Approximate values from a learned model (not first-principles results):

When the (100) surface of RaAu2P4 (space group I4/mmm) is calculated with ML-r²SCAN, the E_vac − EF is 4.05 eV.
We ran ML-r²SCAN on the Ga₂W₂YC(001) surface (space group P4/mmm) and found that its E_vac − EF is 3.16 eV.